Surrogate-model predictions

Q: What does ML-HSE06 hybrid DFT give for Hf at the Ga position neighboring F at the N position in wurtzite gallium nitride [#186]?
A: The binding energy (positive if they attract) (F_N(0) + Hf_Ga(+1) → F_N–Hf_Ga(+1)) is 0.52 eV.

Task: estimate the estimated HSE06 hybrid DFT result for a N interstitial defect neighboring Ta at the Ge position in α-quartz germanium dioxide (remark: shallow levels aren't counted).
Answer: transition level above valence band (+2/+1) 1.67 eV

Q: What does ML-HSE06 hybrid DFT give for Se at the N position neighboring Mg at the B position in h-boron nitride [#194] (remark: shallow levels aren't counted)?
A: The transition level above valence band (+2/+1) is 0.51 eV.

Task: estimate the ML-estimated r2SCAN meta-GGA result for In migration by the interstitial mechanism in Ga2O3 [C2/m] (β-phase, charge +1).
Answer: migration barrier 0.86 eV

Task: estimate the estimated HSE06 hybrid DFT result for a Li interstitial defect neighboring a Zr monovacancy in HZO (HfZrO4) [#7] (ordered alloy phase).
Answer: binding energy (positive if they attract) (Fermi level at the conduction band's bottom) 2.13 eV

Task: estimate the ML-predicted HSE06 hybrid DFT result for an Al monovacancy neighboring Na at the Al position in zinc-blende aluminum arsenide [#216] (remark: shallow levels aren't counted).
Answer: transition level above valence band (-3/-4) 1.76 eV

Task: estimate the estimated HSE06 hybrid DFT result for As on C's site next to interstitial Co in C [Fd-3m] (remark: shallow levels aren't counted).
Answer: transition level below conduction band (+2/+1) 2.94 eV

Q: What does ML-predicted HSE06 hybrid DFT give for Sc at the Ga position neighboring an As-on-Ga antisite defect in zinc-blende gallium arsenide?
A: The binding energy (positive if they attract) (Fermi level at the valence band's top) is 0.04 eV.

Q: What does estimated HSE06 hybrid DFT give for B at the Hf position neighboring Ag at the Hf position in polar orthorhombic hafnium oxide [#29] (remark: shallow levels aren't counted)?
A: The transition level above valence band (-2/-3) is 2.05 eV.

Task: estimate the estimated r2SCAN meta-GGA result for interstitial Pd (Pd_i) diffusion in hafnium silicate (HfSiO4) [#141] (zircon-type, +1 charge state).
Answer: migration barrier 0.43 eV

Task: estimate the estimated HSE06 hybrid DFT result for Bi on C's site next to S on C's site in 4H-SiC [P63mc].
Answer: binding energy (positive if they attract) (Bi_C(+1) + S_C(+2) → Bi_C–S_C(+3)) -0.76 eV

Task: estimate the estimated HSE06 hybrid DFT result for interstitial Fe next to interstitial O in cubic Sc2O3 [Ia-3].
Answer: binding energy (positive if they attract) (Fe_i(+2) + O_i(0) → Fe_i–O_i(+2)) 0.46 eV

Q: What does estimated HSE06 hybrid DFT give for a F interstitial defect neighboring a substitutional Pd atom in germanium-I?
A: The binding energy (positive if they attract) (between neutral defects) is 0.71 eV.

Q: What does surrogate HSE06 hybrid DFT give for O on Si's site next to interstitial O in diamond cubic Si [Fd-3m]?
A: The binding energy (positive if they attract) (between neutral defects) is 1.31 eV.

Q: What does estimated HSE06 hybrid DFT give for interstitial C (C_i) diffusion in indium oxide (In2O3) [#206] (bixbyite, +4 charge state)?
A: The migration barrier is 1.71 eV.

Task: estimate the estimated HSE06 hybrid DFT result for Sn at the Al position neighboring Ge at the Al position in alpha-alumina [#167].
Answer: binding energy (positive if they attract) (Ge_Al(-1) + Sn_Al(+1) → Ge_Al–Sn_Al(0)) 0.77 eV

Task: estimate the estimated r2SCAN meta-GGA result for Mn migration by the interstitial mechanism in ZnTe [F-43m] (zinc-blende, charge +2).
Answer: migration barrier 0.67 eV

Task: estimate the ML-predicted r2SCAN meta-GGA result for O-vacancy-assisted migration of O-site N in lithium tantalate (LiTaO3) [#161] (rhombohedral, -1 charge state).
Answer: migration barrier 3.24 eV

Task: estimate the ML-predicted HSE06 hybrid DFT result for Mg at the Y position neighboring Ca at the Y position in cubic yttrium oxide.
Answer: binding energy (positive if they attract) (Ca_Y(-1) + Mg_Y(+1) → Ca_Y–Mg_Y(0)) 0.79 eV

Q: What does ML-HSE06 hybrid DFT give for a Be interstitial defect neighboring Sc at the Mg position in periclase (magnesium oxide)?
A: The binding energy (positive if they attract) (Fermi level at mid-gap) is -0.98 eV.

Q: What does estimated r2SCAN meta-GGA give for Al-vacancy-assisted migration of Al-site O in aluminum (Al) [#225] (fcc)?
A: The migration barrier is 1.26 eV.

Q: What does ML-r2SCAN meta-GGA give for interstitial Sn (Sn_i) diffusion in cadmium telluride (CdTe) [#216] (zinc-blende, +1 charge state)?
A: The migration barrier is 0.77 eV.

Task: estimate the ML-HSE06 hybrid DFT result for a La monovacancy neighboring Ti at the La position in hexagonal lanthanum oxide.
Answer: binding energy (positive if they attract) (Fermi level at the conduction band's bottom) 0 eV

Task: estimate the ML-predicted HSE06 hybrid DFT result for Se at the O position neighboring Na at the Sn position in tetragonal rutile tin dioxide.
Answer: binding energy (positive if they attract) (Na_Sn(-3) + Se_O(0) → Na_Sn–Se_O(-3)) 0.62 eV